Estimates, from a fitted model

For each compound: ML-estimated band-gap energy [eV]; ML-estimated thermal conductivity [W/m·K]; ML-estimated enthalpy of formation from the elements [eV/atom]; ML-estimated linear coefficient of thermal expansion [ppm/°C]
orthorhombic CsDySiSe4 (P2_12_12_1): 2.7 0.75 -1.4 19.3
PrCl1.2I1.8: 3.7 0.66 -2.1 27.0
Lu2MgTi2V2O13: 2.9 2.37 -3.1 5.0
InMo4Se4S4: 0.62 3.57 -0.79 8.7
Hg5AlTlTe7.96Se0.04: 0.71 0.424 -0.26 11.0
Ca0.4Zn0.6CuInF7: 4.1 1.66 -2.6 12.9
Na2Ti3Cl4.8I3.2: 1.9 1.07 -1.6 24.7
GaCu2SbSe4: 1.2 1.83 -0.41 9.8